{"formula": "SmMn2Nb3MoO12", "sg": "P2_1, monoclinic", "case": "temperature: 300", "xc": "ML-r2SCAN", "mean lattice thermal conductivity with one isotope of each element at 300 K by the Boltzmann equation in r2SCAN [W/(m K)]": 2.97}
{"formula": "ordered Ba0.5Ca0.5CrO4", "sg": "P-3m1, trigonal", "case": "temperature: 300", "xc": "ML-r2SCAN", "mean lattice thermal conductivity with one isotope of each element at 300 K by the Boltzmann equation in r2SCAN [W/(m K)]": 1.11}
{"formula": "LiGa3Sb2S2", "sg": "P1", "case": "temperature: 300", "xc": "ML-r2SCAN", "mean lattice thermal conductivity with one isotope of each element at 300 K by the Boltzmann equation in r2SCAN [W/(m K)]": 9.3}
{"formula": "TmB2N3", "sg": "Imm2, orthorhombic", "case": "temperature: 300", "xc": "ML-r2SCAN", "mean lattice thermal conductivity with one isotope of each element at 300 K by the Boltzmann equation in r2SCAN [W/(m K)]": 16.4}
{"formula": "Sr3Al(BO3)3", "sg": "R-3, rhombohedral", "case": "at 300 K", "xc": "ML-r2SCAN", "isotopically pure lattice thermal conductivity [W/(m K)]": 3.8}
{"formula": "Ba9Sn4O", "sg": "C2, monoclinic", "case": "at 300 K", "xc": "ML-r2SCAN", "isotopically pure lattice thermal conductivity [W/(m K)]": 0.51}
{"formula": "AgRbCdSiSe4", "sg": "P1, triclinic", "case": "temperature: 300", "xc": "ML-r2SCAN", "mean lattice thermal conductivity with one isotope of each element at 300 K by the Boltzmann equation in r2SCAN [W/(m K)]": 0.40}
{"formula": "ZnPuO4", "sg": "Pnc2, orthorhombic", "xc": "ML-r2SCAN", "mean lattice thermal conductivity with one isotope of each element at 300 K by the Boltzmann equation in r2SCAN [W/(m K)]": 3.6}
{"formula": "AgSbGa4Te8", "sg": "C2", "case": "at 300 K", "xc": "ML-r²SCAN+rVV10", "isotopically pure lattice thermal conductivity [W/(m K)]": 1.13}
{"formula": "CrMnF4", "sg": "C2/c, monoclinic", "case": "at 300 K", "xc": "ML-r²SCAN+U", "isotopically pure lattice thermal conductivity [W/(m K)]": 3.3}
{"formula": "Na3ScSb2Se6", "sg": "C2/m", "case": "temperature: 300", "xc": "ML-r²SCAN+rVV10", "mean lattice thermal conductivity with one isotope of each element at 300 K by the Boltzmann equation in r2SCAN [W/(m K)]": 1.33}
{"formula": "MgBe2O3", "sg": "P-3m1", "case": "temperature: 300", "xc": "ML-r²SCAN+rVV10", "mean lattice thermal conductivity with one isotope of each element at 300 K by the Boltzmann equation in r2SCAN [W/(m K)]": 44}
{"formula": "Ag2InGaSe4", "sg": "I-4", "xc": "ML-r²SCAN+rVV10", "mean lattice thermal conductivity with one isotope of each element at 300 K by the Boltzmann equation in r2SCAN [W/(m K)]": 0.58}
{"formula": "ordered CaMg0.5Cd0.5In2S5", "sg": "Pnma, orthorhombic", "xc": "ML-r2SCAN", "mean lattice thermal conductivity with one isotope of each element at 300 K by the Boltzmann equation in r2SCAN [W/(m K)]": 1.26}
{"formula": "Fr2Sr3Sb5P", "sg": "P212121", "case": "at 300 K", "xc": "ML-r²SCAN+rVV10", "isotopically pure lattice thermal conductivity [W/(m K)]": 0.51}
{"formula": "La3ZnAlS7", "sg": "P6_3, hexagonal", "case": "at 300 K", "xc": "ML-r2SCAN", "isotopically pure lattice thermal conductivity [W/(m K)]": 1.77}
{"formula": "In3AsTe6", "sg": "P-1", "case": "at 300 K", "xc": "ML-r²SCAN+rVV10", "isotopically pure lattice thermal conductivity [W/(m K)]": 0.73}
{"formula": "FeSb2Se4", "sg": "Pnma, orthorhombic", "case": "at 300 K", "xc": "ML-r2SCAN", "isotopically pure lattice thermal conductivity [W/(m K)]": 0.86}
{"formula": "Sr3Zr2TiO9", "sg": "P-3m1, trigonal", "case": "at 300 K", "xc": "ML-r2SCAN", "isotopically pure lattice thermal conductivity [W/(m K)]": 3.16}
{"formula": "NpCu2Ge2N2O4", "sg": "C2", "case": "at 300 K", "xc": "ML-r2SCAN", "isotopically pure lattice thermal conductivity [W/(m K)]": 5.4}
{"formula": "ordered Mg0.5Zn0.5Se", "sg": "I-42d, tetragonal", "case": "at 300 K", "xc": "ML-r²SCAN+rVV10", "isotopically pure lattice thermal conductivity [W/(m K)]": 13.4}
{"formula": "ZnInGaGeP4", "sg": "I-4, tetragonal", "case": "temperature: 300", "xc": "ML-r²SCAN+rVV10", "mean lattice thermal conductivity with one isotope of each element at 300 K by the Boltzmann equation in r2SCAN [W/(m K)]": 39}
{"formula": "AgSn2(PO4)3", "sg": "I-4m2, tetragonal", "case": "at 300 K", "xc": "ML-r2SCAN", "isotopically pure lattice thermal conductivity [W/(m K)]": 1.80}
{"formula": "La4Mg2TiSnO12", "sg": "P2_1/c, monoclinic", "case": "at 300 K", "xc": "ML-r2SCAN", "isotopically pure lattice thermal conductivity [W/(m K)]": 3.7}
{"formula": "Ca2HgZnSe4", "sg": "I-42m", "xc": "ML-r²SCAN+rVV10", "mean lattice thermal conductivity with one isotope of each element at 300 K by the Boltzmann equation in r2SCAN [W/(m K)]": 0.91}
{"formula": "Sr8HfZr3Ge4O24", "sg": "I-4", "case": "at 300 K", "xc": "ML-r2SCAN", "isotopically pure lattice thermal conductivity [W/(m K)]": 3.4}
{"formula": "CuTeS4", "sg": "P-1", "case": "at 300 K", "xc": "ML-r2SCAN", "isotopically pure lattice thermal conductivity [W/(m K)]": 1.41}
{"formula": "Lu3SbO7", "sg": "C222_1, orthorhombic", "xc": "ML-r2SCAN", "mean lattice thermal conductivity with one isotope of each element at 300 K by the Boltzmann equation in r2SCAN [W/(m K)]": 2.22}
{"formula": "K2Sr4Sn7Sb2O24", "sg": "R3m, rhombohedral", "case": "temperature: 300", "xc": "ML-r2SCAN", "mean lattice thermal conductivity with one isotope of each element at 300 K by the Boltzmann equation in r2SCAN [W/(m K)]": 2.56}
{"formula": "PdCrO4", "sg": "C2/c, monoclinic", "xc": "ML-r2SCAN", "mean lattice thermal conductivity with one isotope of each element at 300 K by the Boltzmann equation in r2SCAN [W/(m K)]": 8.7}
{"formula": "KNa5AlAs3", "sg": "C2/m", "case": "at 300 K", "xc": "ML-r2SCAN", "isotopically pure lattice thermal conductivity [W/(m K)]": 0.78}
{"formula": "Fr15Mg3Ag4Sb9", "sg": "P1", "case": "temperature: 300", "xc": "ML-r²SCAN+rVV10", "mean lattice thermal conductivity with one isotope of each element at 300 K by the Boltzmann equation in r2SCAN [W/(m K)]": 0.240}